A (130) slab of Cu3 Pt1 Sn3 (Cmcm, No. 63) was studied in ML-BEEF-vdW, on RPBE's structures, where its adsorption energy ΔE_O calculated with the BEEF-vdW functional equals 0.53 eV. A (11-22) slab of C8 Hf3 Mo3 Ta3 (P31m, No. 157) was studied in an ML model of the study of adsorption in HSE06+D4 (starting from r2SCAN's structures), where its adsorption energy of nitrogen from HSE06 with the D4 dispersion correction equals -1.36 eV. A (001) slab of B4 Ca2 Rh1 Ru3 (P-4m2, No. 115) was studied in ML-RPBE, where its adsorption energy of OH calculated with the RPBE functional equals -1.54 eV. Within an ML model of the study of adsorption in HSE06+D4 (starting from r2SCAN's structures), a (0001) slab of In4 Pt9 Th1 (P6$_3$/mmc, No. 194) is found to have an adsorption energy of sulfur from HSE06 with the D4 dispersion correction of -1.58 eV. Within ML-DFT (r2SCAN), a (001) slab of Ca1 Ge2 Zr1 (Amm2, No. 38) is found to have a ΔE_H* (r2SCAN) of -0.34 eV. The (201) surface of YCu4Ga (Cmmm) was studied in ML-BEEF-vdW, on RPBE's structures, where its adsorption energy ΔE_H calculated with the BEEF-vdW functional equals -0.49 eV. A (010) slab of Ca8 Cr6 Fe3 Mn3 O34 Sc6 (Pmn2$_1$, No. 31) was studied in ML-RPBE, where its adsorption energy of CO calculated with the RPBE functional equals -0.93 eV. The (001) surface of Zr2MoCN2 (I4/mmm) was studied in an ML model of the study of adsorption in HSE06 (starting from r2SCAN's structures), where its DFT-HSE06 adsorption energy of atomic oxygen equals 0.16 eV. Within an ML model of the study of adsorption in HSE06+D4 (starting from r2SCAN's structures), a (0001) slab of CuTe (copper monotelluride) (P3m1, No. 156) is found to have an adsorption energy of hydrogen from HSE06 with the D4 dispersion correction of -0.11 eV. Within an ML model of the study of adsorption in HSE06 (starting from r2SCAN's structures), the (211) surface of Ca3Ni4In4 (I-43m) is found to have a DFT-HSE06 adsorption energy of atomic hydrogen of -0.85 eV. Within ML-DFT (r2SCAN), a (001) slab of S19 Tm10 (P4$_2$/n, No. 86) is found to have a ΔE_H* (r2SCAN) of 0.32 eV. A (131) slab of Ni1 Si3 Sr1 (Cmmm, No. 65) was studied in an ML model of the study of adsorption in HSE06 (starting from r2SCAN+rVV10's structures), where its HSE06 adsorption energy of CO equals -1.65 eV. Within ML-RPBE, a (112) slab of Ag1 Au9 In2 Sb4 Ta2 (I4/mmm, No. 139) is found to have a RPBE ΔE$_{ads}$(*H) of -0.20 eV. Within ML-DFT (r2SCAN), a (10-10) slab of N2 Sc3 Ta1 (P6$_3$/mmc, No. 194) is found to have a ΔE_H* (r2SCAN) of -1.25 eV. The (10-12) surface of BiAuTe (P3m1) was studied in ML-RPBE, where its RPBE ΔE$_{ads}$(*H) equals 0.45 eV. The (001) surface of Sc2TiRu3 (P4/mmm) was studied in ML-RPBE, where its RPBE ΔE$_{ads}$(*H) equals -0.78 eV. The (10-1) surface of Pt4Ge2P3Se3 (P21) was studied in an ML model of the study of adsorption in HSE06+D4 (starting from r2SCAN's structures), where its adsorption energy of oxygen from HSE06 with the D4 dispersion correction equals 0.60 eV. Within ML-DFT (r2SCAN), the (10-11) surface of CaSnB2S6 (R-3) is found to have an adsorption energy of H$_2$O calculated with the r²SCAN functional of -0.87 eV. A (0001) slab of Co4 Cr1 Fe2 Ge4 Mn1 Rh4 (P-3m1, No. 164) was studied in ML-RPBE, where its RPBE ΔE$_{ads}$(*N) equals 0.01 eV. A (10-10) slab of Al1 C4 N5 Nb8 (P6$_3$/mmc, No. 194) was studied in ML-RPBE, where its adsorption energy of OH calculated with the RPBE functional equals -1.40 eV. Within an ML model of the study of adsorption in HSE06+D4 (starting from r2SCAN's structures), a (001) slab of C4 Ti1 V4 (I4/m, No. 87) is found to have an adsorption energy of hydrogen from HSE06 with the D4 dispersion correction of -0.97 eV. A (112) slab of La2 Ru3 Sb2 (Cmcm, No. 63) was studied in an ML model of the study of adsorption in HSE06+D4 (starting from r2SCAN's structures), where its adsorption energy of sulfur from HSE06 with the D4 dispersion correction equals -2.80 eV. Within ML-RPBE, the (010) surface of Sr3TiInSi6 (Cmmm) is found to have a RPBE ΔE$_{ads}$(*N) of -0.08 eV. Within ML-RPBE, the (0001) surface of Sn2IrAl (P63/mmc) is found to have an adsorption energy of CH$_3$ calculated with the RPBE functional of 0.83 eV.